Estimated by a model fitted to DFT

Task: estimate the ML-predicted r2SCAN+rVV10 result for Fm-3m CoSi2(111) on R-3m AgScO2(11-20) (remark: this method failed a lab check: work of separation).
Answer: separation work 1.69 J/m²

Task: estimate the ML-predicted r2SCAN+rVV10 result for a film of InGaAs₂(001) [zincblende (100)] on NdS₂(010).
Answer: separation work 1.01 J/m²

Task: estimate the ML-predicted r2SCAN+rVV10 result for a film of Ag(100) on BAs(110) (remark: this method failed a lab check: work of separation).
Answer: separation work 1.38 J/m²

Task: estimate the ML-predicted r2SCAN+rVV10 result for a film of LaPd₃(100) on HgCdO₂(100) (remark: this method failed a lab check: work of separation).
Answer: separation work 2.67 J/m²

Q: What does ML-predicted r2SCAN+rVV10 give for a film of NiMnSb(100) on RhSi(100)?
A: The separation work is 2.91 J/m².

Task: estimate the ML-predicted r2SCAN+rVV10 result for a film of Mg₃Sb₂(101̄1) on CdTe(111)B.
Answer: separation work 0.77 J/m²

Q: What does ML-predicted r2SCAN+rVV10 give for a film of Pd(111) on Ti₂O₃(011̄2)?
A: The separation work is 2.84 J/m².

Task: estimate the ML-predicted r2SCAN+rVV10 result for a film of hexagonal NbN(101̄0) on cubic GeTe(110) (remark: this method failed a lab check: work of separation).
Answer: separation work 0.6 J/m²

Task: estimate the ML-predicted r2SCAN+rVV10 result for a film of NbGe₂(0001) on SrCl₂(111) (remark: this method failed a lab check: work of separation).
Answer: separation work 1.05 J/m²

Q: What does ML-predicted r2SCAN+rVV10 give for a film of SrSi₆N₈(110) on Lu₂SiO₅(201̄)?
A: The separation work is 2.31 J/m².

Task: estimate the ML-predicted r2SCAN+rVV10 result for a film of BaMg₂P₂(101̄1) on Ba₃In₂O₆(001).
Answer: separation work 1.22 J/m²

Task: estimate the ML-predicted r2SCAN+rVV10 result for a film of PtTe₂(0001) on TaGe₂(101̄0).
Answer: separation work 1.32 J/m²